ML estimates for known or invented materials (not first-principles results).

[ML-DFT (r2SCAN)] LiGaCuSe3 (P1, triclinic): 450 nm reflectance = 17 %
[ML-r²SCAN+rVV10] B4Al2Bi3 (C2/m): 450 nm reflectance = 51 %
[ML-DFT (r2SCAN)] ZrRh4Ir (P4/mmm, tetragonal): 450 nm reflectance = 63 %
[ML-DFT (r2SCAN)] SrAsF (Cmcm, orthorhombic): 450 nm reflectance = 27 %